Machine-learning estimates, not calculations

ML-estimated HSE06 hybrid DFT gives a Co–O defect pair (Co_i–O_As) in zinc blende GaAs (No. 216) (remark: shallow levels aren't counted) a transition level ε(2+/0) measured from the VBM of 0.44 eV. ML-estimated HSE06 hybrid DFT predicts that a Li–B defect pair (Li_i–B_i) in hexagonal BN (remark: shallow levels aren't counted) has a transition level ε(2+/1+) measured from the VBM of 2.18 eV. surrogate HSE06 hybrid DFT gives a Co–vacancy defect pair (Co_i–Vac_In) in cubic InP (No. 216) (remark: shallow levels aren't counted) a transition level ε(0/1-) measured from the VBM of 0.52 eV. estimated HSE06 hybrid DFT predicts that an Al–Al defect pair (Al_Si–Al_Si) in 4H-SiC (No. 186) (remark: shallow levels aren't counted) has a transition level ε(0/1-) measured from the VBM of 0.25 eV. surrogate HSE06 hybrid DFT predicts that a P–Mg defect pair (P_O–Mg_Hf) in monoclinic HfZrO4 (No. 7) (ordered alloy) (remark: shallow levels aren't counted) has a transition level ε(1-/3-) measured from the VBM of 3.24 eV. ML-HSE06 hybrid DFT gives a Mo–Cl defect pair (Mo_Al–Cl_O) in sapphire (Al2O3) (remark: shallow levels aren't counted) a transition level ε(3+/2+) measured from the VBM of 2.2 eV. surrogate HSE06 hybrid DFT predicts that a Se–Se defect pair (Se_O–Se_O) in bixbyite In2O3 (No. 206) (remark: shallow levels aren't counted) has a transition level ε(4+/2+) measured from the VBM of 0.79 eV. ML-estimated HSE06 hybrid DFT gives a Fe–Ta defect pair (Fe_i–Ta_In) in monoclinic InGaZnO4 (No. 10) (ordered alloy) (remark: shallow levels aren't counted) a transition level ε(3+/2+) measured from the VBM of 2.02 eV.